Properties predicted by machine learning for known or invented materials (not first-principles results)

Crystal & Symmetry & System & Method & Remark & Result \\
\hline
ZnCdSe (Zn content 68.75%)/InP on InP(110) & - & - & ML-HSE06+SOC & this method failed a lab check & band offset CBM(InP) − CBM(Zn0.6875Cd0.3125Se) 0.01 eV \\
NdInSe & P4/nmm & (103) surface & ML-r2SCAN+rVV10 & - & surface formation energy 0.68 J m⁻² \\
NaAlAgSb5 & Cm & - & ML-r2SCAN & - & incompressibility 30.9 GPa \\
Nb & Im-3m & dilute S solute & ML-r2SCAN & - & ΔH_sol (elemental solute reference) -0.95 eV \\
C9H14Br2OSn & P21/c & - & ML-r2SCAN+rVV10 & - & electron effective mass 2.9 m0 \\
interface between Re (0001) and Ta2O5 (100) & - & - & ML-r2SCAN+rVV10 & this method failed a lab check & separation work 1.38 J m⁻² \\
ordered Zr0.5Ti2.5Te2 & C2/m & (100) surface & ML-RPBE & - & E_ad of H using RPBE -0.71 eV \\
WRe3ON7H4 & P2 & - & ML-HSE06 & - & high-frequency relative permittivity 9.5 \\